ML estimates for materials that may not exist.

When Tl2Ta5Cr2N6 [P63/mmc] is calculated with ML-r2SCAN+rVV10, the estimated VBM–CBM gap is 0.0 eV.